Approximate values from a learned model for materials that may not exist (not first-principles results)

BaNbO2N (Pmc2_1) was studied in ML-DFT-r2SCAN, where its hole mass equals 1.1 m_e.
K2NaCoF6 (Immm) was studied in ML-r2SCAN+U, where its hole mass equals 16 m_e.
Within ML-r2SCAN+U, Mn3Cr2Hf(SbO4)6 (P1) is found to have a hole mass of 8 m_e.
Tl2IF (Pnma) was studied in ML-r2SCAN+rVV10, where its hole mass equals 0.9 m_e.
Within ML-DFT-r2SCAN, NaAl11O17 (R3m) is found to have a hole mass of 6 m_e.
Within ML-r2SCAN+U, LaCoAsO6 (C2) is found to have a hole mass of 5 m_e.
La3AsO7 (Cmcm) was studied in ML-DFT-r2SCAN, where its hole mass equals 2.1 m_e.
AgHfS2F (P2_1/m) was studied in ML-r2SCAN+rVV10, where its hole mass equals 0.8 m_e.
CaAl2As2O7 (R32) was studied in ML-DFT-r2SCAN, where its hole mass equals 6 m_e.
Within ML-r2SCAN+rVV10, SrZnMg2F8 (P-1) is found to have a hole mass of 9 m_e.
Within ML-r2SCAN+U+rVV10, Th2MgV6Br18 (C2/m) is found to have a hole mass of 16 m_e.
Within ML-r2SCAN+rVV10, C2H3ClCu2N4S (C2/c) is found to have a hole mass of 8 m_e.
Cs2CuVCl6 (P-3m1) was studied in ML-r2SCAN+U+rVV10, where its hole mass equals 8 m_e.
Sr5GeBi2 (P3) was studied in ML-r2SCAN+rVV10, where its hole mass equals 0.8 m_e.
Within ML-DFT-r2SCAN, CuCl2TeO8 (P21/m) is found to have a hole mass of 6 m_e.
Within ML-DFT-r2SCAN, BaBeO2 (R-3m) is found to have a hole mass of 1.9 m_e.